{"compound": "K6SrSi4O12", "space_group": "No. 12", "system": "diffusion of interstitial potassium, ion charge: 2, path: the easiest", "method": "ML-r2SCAN on a learned potential's paths", "migration energy ΔE_m [eV]": 0.44}